Properties predicted by machine learning for known or invented materials (not first-principles results).

We ran ML-HSE on Ge7H12Na2O11S (P-1) and found that its predicted band gap E_g is 4.40 eV.
When Ce3Cu2AsS8 (R-3m) is calculated with ML-HSE, the predicted band gap E_g is 0.09 eV.
When DyPr3O6 (R-3) is calculated with an ML model of an optimally tuned hybrid with spin-orbit coupling (remark: 4f levels left out), the predicted band gap E_g is 6.18 eV.
We ran ML-HSE on Be2MgK6Ge6Se12S6 (C2/m) and found that its predicted band gap E_g is 2.80 eV.
When Ca3Zr3Ru4Pt2 (P6/mmm) is calculated with ML-HSE, the predicted band gap E_g is 0.00 eV.
When LiAl(NH2)4 (P21/c) is calculated with ML-HSE, the predicted band gap E_g is 4.96 eV.
We ran ML-HSE on SrMo3Se3 (P63/m) and found that its predicted band gap E_g is 0.00 eV.
When Cd4OS3 (I-42m) is calculated with ML-DD-r2SCANH, the predicted band gap E_g is 2.01 eV.
We ran ML-HSE on Pt2SnO6 (C2/m) and found that its predicted band gap E_g is 3.14 eV.
We ran ML-HSEsol on In2SC (I-42d) and found that its predicted band gap E_g is 1.33 eV.
When CaSnC2O6 (Pbca) is calculated with ML-HSE, the predicted band gap E_g is 4.92 eV.
We ran ML-HSE on MnCd2CuSe4 (Pmn21) and found that its predicted band gap E_g is 0.00 eV.
We ran ML-GW (G0W0@r2SCAN) on AlCa2Li9NF13 (I4/mmm) and found that its predicted band gap E_g is 5.66 eV.
When Ti2As2O7 (C2/m) is calculated with ML-HSE, the predicted band gap E_g is 3.70 eV.
When Rb2KCl7 (I-43d) is calculated with ML-HSE, the predicted band gap E_g is 3.29 eV.
We ran ML-HSE on WMg3N4 (I-43m) and found that its predicted band gap E_g is 2.75 eV.
When SrIn2S4 (Cccm) is calculated with ML-HSE, the predicted band gap E_g is 3.29 eV.
When Pd2MgBaO6 (P-31m) is calculated with ML-HSE, the predicted band gap E_g is 3.38 eV.
When Ta8CuGa3F48 (P-1) is calculated with ML-HSE, the predicted band gap E_g is 3.03 eV.
We ran ML-HSE on Cu(O2)F2 (C2/m) and found that its predicted band gap E_g is 3.74 eV.
We ran ML-HSE on Ga9Ni2Ca3 (Immm) and found that its predicted band gap E_g is 0.00 eV.
When C12H16N2HgS8 (P-1) is calculated with ML-HSE, the predicted band gap E_g is 2.77 eV.
When AlGaTeSe (P3m1) is calculated with ML-HSE, the predicted band gap E_g is 1.44 eV.
When Cs2Rb2OI2 (P-1) is calculated with ML-HSE, the predicted band gap E_g is 2.52 eV.